Machine-learning estimates, not calculations

Calculations on P on the Si site next to interstitial Mn in silicon with ML-predicted HSE06 yield a E_B (neutral) of 0.38 eV.

Calculations on a complex of interstitial Cr and a Fe interstitial in 3C-SiC [F-43m] with ML-predicted HSE06 yield a binding energy of the pair in charge state +1 of 0.98 eV.